Throughout this document, values are a machine-learned model's estimates of what the named functional would produce, not calculations or measurements. Some random noise has been added.

The dopant segregation energy obtained with ML-predicted r2SCAN for the B_i defect at the boundary between Si(001) and a film of amorphous Ga2O3 (remark: an idealized interface; a learned potential made the glass) is about -1.31 eV.
Next is a pair of adjacent defects in silicon comprising the Na interstitial and the Au_Si substitutional defect, where ML-predicted HSE06 puts the binding energy (separated minus paired, all defects neutral) at 1.2 eV.
The short answer is that the ML-predicted r2SCAN segregation energy (best interface site versus semiconductor bulk, negative values favour pile-up) for the Sc interstitial in the interfacial region of ZrSi/Ge(110) (remark: an idealized interface) is -2.8 eV.
The ML-predicted r2SCAN+rVV10 number for the relaxed work of separation of the Nb(110)/Ru-ended RuSi(111) (caesium chloride structure) junction incorporating H impurities at 1.0e15 cm⁻² (remark: this method has passed no lab check, and failed one on pairs that react) is 3.2 J/m2.
ML-predicted HSE06 | zinc-blende CdTe with the P_Te substitutional defect sitting right next to the As_Te substitutional defect (remark: all defects neutral) | binding energy | 0.28 eV
In this work, the neutral-state binding energy for the nearest-neighbour pair of the N_i defect and Sr occupying one Si site in SiC (P63mc) at the ML-predicted HSE06 level is 1.31 eV.
